crystal	symmetry	method	electron effective mass [electron masses]
TaON	P21/c	ML-r2SCAN	0.97
MnSnGeO5	C2/c	ML-r2SCAN+U	0.33
Ba2Sr4N3I3	P-3m1, no. 164	ML-r2SCAN+rVV10	0.61
Bi2TiO4S	Pc, no. 7	ML-r2SCAN+rVV10, without spin-orbit coupling, over all directions	0.61
MgInGaTe2S2	C2, no. 5	ML-r2SCAN+rVV10	0.32
KNa2TcCl8	P-1, no. 2	ML-r2SCAN+rVV10	4.5
TlReCl4	P-1	ML-r2SCAN+rVV10	7.2
SrP2O6	P21/c	ML-r2SCAN	0.53